| crystal | symmetry | functional | vibrational free energy (1000 K) [meV/atom] |
|---|---|---|---|
| Ta7Ti | #229 | ML-DFT (r2SCAN) | -459 |
| Ba2Cs2O15Sc8 | #162 | ML-DFT (r2SCAN) | -248 |
| Ba5BiNi2 | #140 | ML-DFT (r2SCAN) | -622 |
| scandium sulfate | #148 | ML-r²SCAN+U | -157 |
| As6Cr2Eu9Se33 | #167 | ML-r²SCAN+rVV10 | -474 |
| AcMo2O8Pa | #82 | ML-r²SCAN+U | -241 |
| Pt2ScSi2 | #139 | ML-DFT (r2SCAN) | -369 |
| CaCl6Th | #15 | ML-r²SCAN+rVV10 | -435 |
| CoMnO6Tl2 | #146 | ML-r²SCAN+U | -240 |
| LiCrTlS4 | P2/m | ML-DFT (r2SCAN) | -391 |
| KBeP | P63/mmc | ML-DFT (r2SCAN) | -285 |
| F32K3LiSb8Th | #46 | ML-DFT (r2SCAN) | -347 |
| Ta4Ir5Sb5 | I-4 | ML-DFT (r2SCAN) | -411 |
| HfZnIn3GaS7 | Fmm2 | ML-DFT (r2SCAN) | -407 |
| BrGdO3Se | #62 | ML-DFT (r2SCAN) | -327 |
| As3In5O3 | #25 | ML-r²SCAN+rVV10 | -388 |
| ordered In0.6Al0.4N | #185 | ML-DFT (r2SCAN) | -187 |
| Ba2GeO10Ti3 | #4 | ML-DFT (r2SCAN) | -226 |
| SrBeMnSe3 | Cmcm | ML-r²SCAN+rVV10 | -407 |
| BiO6SbSr2 | #148 | ML-DFT (r2SCAN) | -300 |
| AgSiZn3 | #12 | ML-DFT (r2SCAN) | -441 |
| BaO16Rh2S4 | #12 | ML-DFT (r2SCAN) | -157 |
| Lu2Ge2O7 | P-1 | ML-DFT (r2SCAN) | -219 |
| F2H4MgSr2 | #139 | ML-DFT (r2SCAN) | -159 |
| As4Li2O11 | #12 | ML-DFT (r2SCAN) | -150 |
| BNaTe2 | #140 | ML-r²SCAN+rVV10 | -433 |
| ordered GaSb0.375As0.125P0.5 | #33 | ML-r²SCAN+rVV10 | -364 |
| Ba10Sn9Rh3 | P21/m | ML-DFT (r2SCAN) | -568 |
| Ga3AlTeSe3 | P3m1 | ML-r²SCAN+rVV10 | -414 |
| HSeTaTe | #160 | ML-r²SCAN+rVV10 | -288 |
| Zn3CdSe4 | I-42m | ML-r²SCAN+rVV10 | -439 |
| iron carbodiimide | #194 | ML-DFT (r2SCAN) | -146 |